# ML estimates for known or invented materials (not simulated directly)

When TiN(001) on Hf-ended SrHfO3(010) (orthorhombic perovskite structure) is calculated with ML-r²SCAN+rVV10 (remark: this method failed a lab check), the work of interfacial separation per unit area is 2.2 J m⁻².
We ran ML-r²SCAN+rVV10 on the Mo(110)–arsenene monolayer interface and found that its unrelaxed separation energy per unit area is 2.1 J m⁻².
We ran ML-r²SCAN+D3 on amorphous As34Ga11Se55 (remark: a learned potential made the glass) and found that its formation energy is -0.2 eV atom⁻¹.
We ran ML-r2SCAN on the NiPt3(010) surface [Imm2] and found that its surface energy γ is 1.9 J m⁻².
We ran ML-r²SCAN+rVV10 with HSE06 band edges on M'-GdTaO4(001) with an antiperovskite K3OI(100) overlayer (remark: 4f levels left out) and found that its valence band offset (K3OI relative to GdTaO4) is 1.8 eV.
When CaSO4 [I41/a] is calculated with ML-r2SCAN (remark: without LO-TO splitting), the highest Γ-point phonon frequency is 1132 1/cm.
We ran ML-r²SCAN+rVV10 on amorphous Hf76Fe24 oxide (remark: a learned potential made the glass) and found that its formation energy is -3.4 eV atom⁻¹.
When Ti6C2N [C2/m] is calculated with ML-LDA, the estimated VBM–CBM gap is 0.0 eV.